Estimates for ideal, clean interfaces

P3₁21 BeF₂ (101̄0) covered by Cmce Ga (100); estimated r2SCAN+rVV10 (remark: this method failed a lab check: work of separation); work per unit area to separate the interface into two free surfaces: 0.41 J m-2
P6₃mc MoN (101̄1) covered by Pm3̄m VTc (100); estimated r2SCAN+rVV10; work per unit area to separate the interface into two free surfaces: 5.13 J m-2
P31c Ge₃N₄ (101̄0) covered by Pm3̄m ZrRu (100); estimated r2SCAN+rVV10 (remark: this method failed a lab check: work of separation); work per unit area to separate the interface into two free surfaces: 4.15 J m-2
Cmc21 Rb2S3(010) on P42/nmc ZrO2(100); estimated r2SCAN+rVV10; work per unit area to separate the interface into two free surfaces: 0.68 J m-2
Cmce LaOS (201) covered by Fm3̄m GeTe (100); estimated r2SCAN+rVV10; work per unit area to separate the interface into two free surfaces: 0.84 J m-2
Mg (0001) coating on TaN (112̄0) (ε-TaN type); estimated r2SCAN+rVV10 (remark: this method has passed no lab check, and failed one on pairs that react); reversible work per unit area to separate the interface into two free surfaces: 2.03 J m-2
P6₃/mmc Ru (101̄1) covered by P6/mmm FeSn (202̄1); estimated r2SCAN+rVV10; work per unit area to separate the interface into two free surfaces: 3.96 J m-2
Fm3̄m Al (111) covered by Cmcm Pd₃S (111); estimated r2SCAN+rVV10; work per unit area to separate the interface into two free surfaces: 3.73 J m-2
F4̄3m ZnTe (111)B covered by Fm3̄m Al (111); estimated r2SCAN+rVV10 (remark: this method failed a lab check: work of separation); work per unit area to separate the interface into two free surfaces: 0.61 J m-2
Al (111) coating on Mo-ended cubic perovskite-type SrMoO₃ (001); estimated r2SCAN+rVV10 (remark: this method has passed no lab check, and failed one on pairs that react); reversible work per unit area to separate the interface into two free surfaces: 1.85 J m-2
Cmcm ZrSi (010) covered by Fm3̄m HfC (100); estimated r2SCAN+rVV10; work per unit area to separate the interface into two free surfaces: 2.02 J m-2
Fm3̄m HfB₁₂ (100) covered by Pm3̄m ZrRu (100); estimated r2SCAN+rVV10; work per unit area to separate the interface into two free surfaces: 5.33 J m-2
P-3m1 PtTe2(0001) on R-3m Ti8C5(0001); estimated r2SCAN+rVV10; work per unit area to separate the interface into two free surfaces: 2.63 J m-2
Pnma SnSe (100) covered by Cmc2₁ Si₂N₂O (100); estimated r2SCAN+rVV10; work per unit area to separate the interface into two free surfaces: 1.6 J m-2
P3̄1m Li₂ZrF₆ (101̄0) covered by P6₃/mmc Tl (101̄0); estimated r2SCAN+rVV10 (remark: this method failed a lab check: work of separation); work per unit area to separate the interface into two free surfaces: 0.21 J m-2
P2₁/m TiS₃ (101) covered by C2 Ni₅Ge₃ (110); estimated r2SCAN+rVV10 (remark: this method failed a lab check: work of separation); work per unit area to separate the interface into two free surfaces: 1.29 J m-2